Rough figures, taken from calculations and perturbed at random.

The approximate DFT-HSE06 result for the binding energy (n-type limit, EF = Ec, isolated defects minus complex) of P on N's site next to S on N's site in wurtzite GaN (P63mc) is about -0.1 eV.
For the complex formed by H at an interstitial site and Mo on the In site in c-indium sesquioxide, we find the approximate DFT-HSE06 binding energy (n-type limit, EF = Ec, isolated defects minus complex) to be -0.2 eV.
For the complex formed by a vacant Al site and Ge on the Al site in aluminium nitride (remark: v_Al can rearrange into a lower defect), the binding energy (Ge(Al)^+ + Va(Al)^0 → (Ge(Al)–Va(Al))^+, isolated defects minus complex) expected from approximate PBE0 is about 0.37 eV.
For the binding energy (Be(Al)^0 + Ca(Al)^0 → (Be(Al)–Ca(Al))^0, isolated defects minus complex) of the complex formed by Ca on the Al site and Be on the Al site in aluminium nitride, approximate DFT-HSE06 yields 0.9 eV.
The binding energy (Te(Si)^2+ + Zn(Si)^2- → (Te(Si)–Zn(Si))^0, isolated defects minus complex) obtained with approximate DFT-HSE06 for the complex formed by a substitutional Zn atom and a substitutional Te atom in elemental silicon is about 2.13 eV.
Approximate PBE0 puts the binding energy (F(O)^+ + N(O)^- → (F(O)–N(O))^0, isolated defects minus complex) for the complex formed by N on the O site and F on the O site in zinc monoxide at about 0.90 eV.
[approximate DFT-HSE06] The binding energy (p-type limit, EF = Ev, isolated defects minus complex) for the complex formed by Nb on the Sn site and N on the O site in rutile tin(IV) oxide (P42/mnm) (remark: N_O–Nb_Sn(+6) may not be converged; the host may rearrange around N_O–Nb_Sn(+6); N_O(+5) can rearrange into a lower defect; N_O(+5) may not be converged; the host may rearrange around N_O(+5)) is -0.18 eV.
Question: For Se on S's site next to Ta on Mo's site in 2H-MoS2 (P63/mmc), what is the binding energy (Se(S)^0 + Ta(Mo)^- → (Se(S)–Ta(Mo))^-, isolated defects minus complex) in approximate DFT-HSE06? Answer: 0.20 eV.
Modelling the complex formed by Sr on the Hf site and Al on the Hf site in polar orthorhombic hafnium dioxide (Pca21) with approximate DFT-HSE06, one finds that the binding energy (Al(Hf)^- + Sr(Hf)^2- → (Al(Hf)–Sr(Hf))^3-, isolated defects minus complex) is 0.4 eV.
This section concerns the complex formed by a vacant N site and S on the N site in aluminium nitride, whose binding energy (S(N)^+ + Va(N)^2+ → (S(N)–Va(N))^3+, isolated defects minus complex) in approximate PBE0 is about -0.4 eV.
System: S on Ge's site next to interstitial O in diamond-cubic Ge (Fd-3m); functional: approximate DFT-HSE06; binding energy (p-type limit, EF = Ev, isolated defects minus complex): about 0.68 eV.
The approximate PBE0 binding energy (Ge(Al)^- + Zr(Al)^0 → (Ge(Al)–Zr(Al))^-, isolated defects minus complex) for the complex formed by Zr on the Al site and Ge on the Al site in alpha-aluminium oxide is 0.7 eV.
For the complex formed by a vacant O site and F on the O site in cubic scandium(III) oxide (Ia-3), approximate DFT-HSE06 gives the binding energy (F(O)^- + Va(O)^- + e⁻ → (F(O)–Va(O))^3-, isolated defects minus complex) as about 0.14 eV.
What does approximate DFT-HSE06 give for the binding energy (EF = Ev + Eg/2, isolated defects minus complex) of the complex formed by O on the C site and O on the C site in β-carborundum? -0.62 eV.
